1. Hf5Re5Ag4BiW in No. 156, (10-12) surface: ML-DFT-r2SCAN work function φ 4.1 eV
2. MgS0.875Se0.125/InP on GaAs(001): ML-HSE06 + spin-orbit coupling (remark: this method failed a lab check) conduction band discontinuity ΔEc (positive if higher in InP) -0.8 eV
3. Ba6Ca3C5N4 in No. 187, (11-23) surface: ML-r²SCAN+rVV10 work function φ 2.3 eV
4. BaZn5As4 in No. 2, V_As center: ML-r²SCAN+rVV10 with HSE06 band edges (remark: further charges may be stable) donor level (1+/0) above Ev 0.5 eV